{"compound": "YRbF4", "space_group": "Pnma", "system": "(001) surface", "method": "ML-DFT-r2SCAN", "ionization potential (IP) [eV]": 7.22}
{"compound": "Gd2O3", "space_group": "Pnma, no. 62", "system": "(100)-oriented surface", "method": "ML-DFT-r2SCAN", "ionization potential (IP) [eV]": 6.01}
{"compound": "ScAlO3", "space_group": "R-3, no. 148", "system": "(01-12)-oriented surface", "method": "ML-DFT-r2SCAN", "ionization potential (IP) [eV]": 5.87}
{"compound": "YAl2O3N", "space_group": "Cmcm, no. 63", "system": "(001)-oriented surface", "method": "ML-DFT-r2SCAN", "ionization potential (IP) [eV]": 5.04}
{"compound": "K2Ba3F8", "space_group": "P-3m1", "system": "(0001) surface", "method": "ML-r2SCAN+rVV10", "ionization potential (IP) [eV]": 6.33}
{"compound": "Ca2Zn(PF4)2·2H2O", "space_group": "P-1, no. 2", "system": "(102)-oriented surface", "method": "ML-r2SCAN+rVV10", "ionization potential (IP) [eV]": 7.17}
{"compound": "TlNi2S4", "space_group": "P21/m, no. 11", "system": "(001)-oriented surface", "method": "ML-DFT-r2SCAN", "ionization potential (IP) [eV]": 4.31}
{"compound": "NaCuNiSnO4", "space_group": "P2/m, no. 10", "system": "(10-2)-oriented surface", "method": "ML-DFT-r2SCAN", "ionization potential (IP) [eV]": 3.98}
{"compound": "K3MgCu2Ni3F15", "space_group": "Cm", "system": "(11-4) surface", "method": "ML-r2SCAN+U+rVV10", "ionization potential (IP) [eV]": 6.63}
{"compound": "GeSe", "space_group": "Pnma, no. 62", "system": "(001)-oriented surface", "method": "ML-r2SCAN+rVV10", "ionization potential (IP) [eV]": 4.98}
{"compound": "Na2NiAlO4", "space_group": "P2/m, no. 10", "system": "(10-1)-oriented surface", "method": "ML-DFT-r2SCAN", "ionization potential (IP) [eV]": 4.40}
{"compound": "SrGe(PO4)2", "space_group": "C2/c, no. 15", "system": "(311)-oriented surface", "method": "ML-DFT-r2SCAN", "ionization potential (IP) [eV]": 7.82}
{"compound": "La3V3N8", "space_group": "P21/c", "system": "(001) surface", "method": "ML-DFT-r2SCAN", "ionization potential (IP) [eV]": 4.67}
{"compound": "Na2SrCeS4", "space_group": "P2/m, no. 10", "system": "(20-1)-oriented surface", "method": "ML-DFT-r2SCAN", "ionization potential (IP) [eV]": 4.92}
{"compound": "BaCuSF", "space_group": "P4/nmm, no. 129", "system": "(001)-oriented surface", "method": "ML-r2SCAN+rVV10", "ionization potential (IP) [eV]": 3.40}
{"compound": "Ba3AgNb2O9", "space_group": "P1, no. 1", "system": "(1-11)-oriented surface", "method": "ML-DFT-r2SCAN", "ionization potential (IP) [eV]": 5.53}
{"compound": "Ca3Te2O7", "space_group": "Cmc21, no. 36", "system": "(001)-oriented surface", "method": "ML-DFT-r2SCAN", "ionization potential (IP) [eV]": 4.87}
{"compound": "La3Nd3U2Cl6O12", "space_group": "P63/m", "system": "(10-10) surface", "method": "ML-r2SCAN+rVV10", "remark": "4f levels left out", "ionization potential (IP) [eV]": 6.67}
{"compound": "Ca4Al12Cd3Te21S4", "space_group": "Pmn21", "system": "(010) surface", "method": "ML-r2SCAN+rVV10", "ionization potential (IP) [eV]": 5.51}
{"compound": "Bi2CuCoO6", "space_group": "Cm", "system": "(010) surface", "method": "ML-r2SCAN+U", "ionization potential (IP) [eV]": 5.90}
{"compound": "Ga2(GeN2)3", "space_group": "R-3c", "system": "(01-12) surface", "method": "ML-DFT-r2SCAN", "ionization potential (IP) [eV]": 5.69}
{"compound": "GeWO4", "space_group": "P213, no. 198", "system": "(520)-oriented surface", "method": "ML-r2SCAN+rVV10", "ionization potential (IP) [eV]": 6.93}
{"compound": "SnMoO4", "space_group": "P21/c", "system": "(011) surface", "method": "ML-r2SCAN+U", "ionization potential (IP) [eV]": 5.82}
{"compound": "Ca2Sr(AsO4)2", "space_group": "R-3m, no. 166", "system": "(01-18)-oriented surface", "method": "ML-DFT-r2SCAN", "ionization potential (IP) [eV]": 6.94}
{"compound": "RbLiRe2O8", "space_group": "C2/m, no. 12", "system": "(001)-oriented surface", "method": "ML-DFT-r2SCAN", "ionization potential (IP) [eV]": 7.06}
{"compound": "ZrO2", "space_group": "P-3m1, no. 164", "system": "(0001)-oriented surface", "method": "ML-r2SCAN+rVV10", "ionization potential (IP) [eV]": 8.62}
{"compound": "BeMnO3(OH)", "space_group": "Pc, no. 7", "system": "(010)-oriented surface", "method": "ML-r2SCAN+rVV10", "ionization potential (IP) [eV]": 6.86}
{"compound": "Na2ThP2", "space_group": "P-3m1, no. 164", "system": "(0001)-oriented surface", "method": "ML-r2SCAN+rVV10", "ionization potential (IP) [eV]": 2.65}
{"compound": "Sr6MgMn(BO3)6", "space_group": "R-3, no. 148", "system": "(3-2-12)-oriented surface", "method": "ML-DFT-r2SCAN", "ionization potential (IP) [eV]": 5.28}
{"compound": "Bi2O2Te", "space_group": "I4/mmm, no. 139", "system": "(001)-oriented surface", "method": "ML-r2SCAN+D4", "ionization potential (IP) [eV]": 5.13}
{"compound": "Be5PoTe4", "space_group": "I-4m2", "system": "(103) surface", "method": "ML-r2SCAN+rVV10", "ionization potential (IP) [eV]": 5.28}
{"compound": "CsMg4BiAs2", "space_group": "I4132, no. 214", "system": "(100)-oriented surface", "method": "ML-DFT-r2SCAN", "ionization potential (IP) [eV]": 3.53}